Surrogate-model predictions

When diffusing Lu interstitials, q = +3 in monoclinic HfO2 is calculated with surrogate HSE06, the long-range migration barrier is 2.28 eV.